Values estimated by a neural network for possibly hypothetical materials (not first-principles results):

formula & method & remark & result \\
\hline
In0.25Ga0.75As/MgS0.6875Se0.3125 on GaAs(001) & ML-HSE06 with spin–orbit coupling & this method failed a lab check & conduction-band edge of MgS$_{0.6875}$Se$_{0.3125}$ above that of In$_{0.25}$Ga$_{0.75}$As 0.74 eV \\
Si$_{0.625}$Ge$_{0.375}$/aluminum arsenide on GaAs(001) & ML-HSE06 with spin–orbit coupling & this method failed a lab check & conduction-band edge of AlAs above that of Si$_{0.625}$Ge$_{0.375}$ 0.32 eV \\
In0.6875Al0.25Ga0.0625P/GaSb on In0.375Al0.625As(001) & ML-HSE06 with spin–orbit coupling & this method failed a lab check & conduction-band edge of GaSb above that of In$_{0.6875}$Al$_{0.25}$Ga$_{0.0625}$P 0.20 eV \\
GaAs$_{0.125}$P$_{0.875}$/aluminum phosphide on In$_{0.1875}$Al$_{0.8125}$As(001) & ML-HSE06 with spin–orbit coupling & this method failed a lab check & conduction-band edge of AlP above that of GaAs$_{0.125}$P$_{0.875}$ -0.29 eV \\
indium phosphide/GaAs$_{0.75}$Sb$_{0.25}$ on GaAs(001) & ML-HSE06 with spin–orbit coupling & this method failed a lab check & conduction-band edge of GaAs$_{0.75}$Sb$_{0.25}$ above that of InP 0.17 eV \\
In$_{0.125}$Al$_{0.3125}$Ga$_{0.5625}$Sb/In$_{0.3125}$Al$_{0.6875}$As$_{0.4375}$Sb$_{0.5625}$ on GaSb(001) & ML-HSE06 with spin–orbit coupling & this method failed a lab check & conduction-band edge of In$_{0.3125}$Al$_{0.6875}$As$_{0.4375}$Sb$_{0.5625}$ above that of In$_{0.125}$Al$_{0.3125}$Ga$_{0.5625}$Sb -0.05 eV \\
In$_{0.0625}$Al$_{0.6875}$Ga$_{0.25}$N/Al$_{0.3125}$Ga$_{0.6875}$N on Al$_{0.625}$Ga$_{0.375}$N(0001) & ML-HSE06 with spin–orbit coupling & this method failed a lab check & conduction-band edge of Al$_{0.3125}$Ga$_{0.6875}$N above that of In$_{0.0625}$Al$_{0.6875}$Ga$_{0.25}$N -0.23 eV \\
Zn$_{0.375}$Cd$_{0.625}$Se/aluminum phosphide on Zn$_{0.375}$Cd$_{0.625}$Se(001) & ML-HSE06 with spin–orbit coupling & this method failed a lab check & conduction-band edge of AlP above that of Zn$_{0.375}$Cd$_{0.625}$Se 0.23 eV \\
GaAs0.875P0.125/Al0.9375Ga0.0625As on GaSb(001) & ML-HSE06 with spin–orbit coupling & this method failed a lab check & conduction-band edge of Al$_{0.9375}$Ga$_{0.0625}$As above that of GaAs$_{0.875}$P$_{0.125}$ 0.53 eV \\
Zn$_{0.9375}$Cd$_{0.0625}$S$_{0.375}$Se$_{0.625}$/gallium phosphide on GaAs(001) & ML-HSE06 with spin–orbit coupling & this method failed a lab check & conduction-band edge of GaP above that of Zn$_{0.9375}$Cd$_{0.0625}$S$_{0.375}$Se$_{0.625}$ -0.03 eV \\
In$_{0.25}$Ga$_{0.75}$P/aluminum arsenide on GaSb(001) & ML-HSE06 with spin–orbit coupling & this method failed a lab check & conduction-band edge of AlAs above that of In$_{0.25}$Ga$_{0.75}$P 0.27 eV \\
gallium antimonide/In$_{0.0625}$Al$_{0.8125}$Ga$_{0.125}$As on AlAs$_{0.875}$Sb$_{0.125}$(001) & ML-HSE06 with spin–orbit coupling & this method failed a lab check & conduction-band edge of In$_{0.0625}$Al$_{0.8125}$Ga$_{0.125}$As above that of GaSb -0.04 eV \\
In$_{0.8125}$Ga$_{0.1875}$P/In$_{0.5625}$Al$_{0.125}$Ga$_{0.3125}$As on In$_{0.375}$Ga$_{0.625}$As(001) & ML-HSE06 with spin–orbit coupling & this method failed a lab check & conduction-band edge of In$_{0.5625}$Al$_{0.125}$Ga$_{0.3125}$As above that of In$_{0.8125}$Ga$_{0.1875}$P -0.26 eV \\
Ge/Zn0.625Cd0.375S on Al0.9375Ga0.0625As(001) & ML-HSE06 with spin–orbit coupling & this method failed a lab check & conduction-band edge of Zn$_{0.625}$Cd$_{0.375}$S above that of Ge -0.11 eV \\
In$_{0.75}$Ga$_{0.25}$P/AlP$_{0.375}$Sb$_{0.625}$ on GaAs(001) & ML-HSE06 with spin–orbit coupling & this method failed a lab check & conduction-band edge of AlP$_{0.375}$Sb$_{0.625}$ above that of In$_{0.75}$Ga$_{0.25}$P 0.05 eV \\
Si$_{0.5}$Ge$_{0.5}$/Si$_{0.78125}$Ge$_{0.21875}$ on Ge(110) & ML-HSE06 with spin–orbit coupling & this method failed a lab check & conduction-band edge of Si$_{0.78125}$Ge$_{0.21875}$ above that of Si$_{0.5}$Ge$_{0.5}$ -0.19 eV \\
indium phosphide/In$_{0.25}$Ga$_{0.75}$As on In$_{0.25}$Al$_{0.75}$As(001) & ML-HSE06 with spin–orbit coupling & this method failed a lab check & conduction-band edge of In$_{0.25}$Ga$_{0.75}$As above that of InP -0.17 eV \\
Al$_{0.875}$Ga$_{0.125}$As/Si$_{0.34375}$Ge$_{0.65625}$ on AlAs$_{0.75}$P$_{0.25}$(001) & ML-HSE06 with spin–orbit coupling & this method failed a lab check & conduction-band edge of Si$_{0.34375}$Ge$_{0.65625}$ above that of Al$_{0.875}$Ga$_{0.125}$As -0.05 eV \\
InAs0.3125P0.6875/In0.375Al0.625As0.875Sb0.125 on AlP0.375Sb0.625(110) & ML-HSE06 with spin–orbit coupling & this method failed a lab check & conduction-band edge of In$_{0.375}$Al$_{0.625}$As$_{0.875}$Sb$_{0.125}$ above that of InAs$_{0.3125}$P$_{0.6875}$ 0.47 eV \\
Hg$_{0.125}$Zn$_{0.75}$Mg$_{0.125}$S/In$_{0.0625}$Al$_{0.9375}$As$_{0.5625}$Sb$_{0.4375}$ on In$_{0.625}$Al$_{0.375}$As(001) & ML-HSE06 with spin–orbit coupling & this method failed a lab check & conduction-band edge of In$_{0.0625}$Al$_{0.9375}$As$_{0.5625}$Sb$_{0.4375}$ above that of Hg$_{0.125}$Zn$_{0.75}$Mg$_{0.125}$S 0.70 eV \\
aluminum antimonide/CdSe$_{0.875}$Te$_{0.125}$ on Zn$_{0.5}$Cd$_{0.5}$Te(001) & ML-HSE06 with spin–orbit coupling & this method failed a lab check & conduction-band edge of CdSe$_{0.875}$Te$_{0.125}$ above that of AlSb -1.18 eV \\
Al$_{0.375}$Ga$_{0.625}$As$_{0.3125}$P$_{0.375}$Sb$_{0.3125}$/germanium on GaAs(110) & ML-HSE06 with spin–orbit coupling & this method failed a lab check & conduction-band edge of Ge above that of Al$_{0.375}$Ga$_{0.625}$As$_{0.3125}$P$_{0.375}$Sb$_{0.3125}$ -0.15 eV \\
cadmium selenide/Al$_{0.1875}$Ga$_{0.8125}$Sb on InAs(110) & ML-HSE06 with spin–orbit coupling & this method failed a lab check & conduction-band edge of Al$_{0.1875}$Ga$_{0.8125}$Sb above that of CdSe 0.90 eV \\
indium phosphide/In$_{0.4375}$Al$_{0.5625}$As$_{0.1875}$Sb$_{0.8125}$ on InAs(001) & ML-HSE06 with spin–orbit coupling & this method failed a lab check & conduction-band edge of In$_{0.4375}$Al$_{0.5625}$As$_{0.1875}$Sb$_{0.8125}$ above that of InP 0.78 eV \\